ML-r²SCAN+U gives tetragonal Ba2CrGe2O7(101) (P-42_1m) (from the bulk band edges) an ionization potential (IP) of 3.52 eV.